{"formula": "beryllium cadmium telluride (BeCdTe2)", "sg": "P-4m2", "case": "(001) facet", "xc": "ML-DFT-r2SCAN", "VBM depth below vacuum [eV]": 5.01}
{"formula": "KNa3(N3)4", "sg": "P422", "case": "(110) surface", "xc": "ML-DFT-r2SCAN", "VBM depth below vacuum [eV]": 5.06}